Predictions of a model fitted to DFT

[ML-r2SCAN] orthorhombic Hf5Ti (space group Imm2, No. 44): shear modulus = 62 GPa
[ML-r2SCAN] tetragonal Dy2PtZn16 (space group I-42m, No. 121): shear modulus = 51 GPa